Approximate values from a learned model for known or invented materials (not calculations)

ML-r2SCAN+rVV10 with HSE06 band edges predicts that tetragonal SrHBr (001) on top of cubic InSb (110) has a valence offset (film less substrate) of -2.35 eV. ML-r2SCANh gives Ba9La6Be2Sb12P4 in P-3m1 a static permittivity of 17.6. ML-r²SCAN predicts that K2NiPd2O6 in C2/m has a static permittivity of 9.1. ML-r2SCAN+rVV10 gives amorphous Zr71La23Cu6 oxide (remark: a learned potential made the glass) a formation energy of -3.62 eV/atom.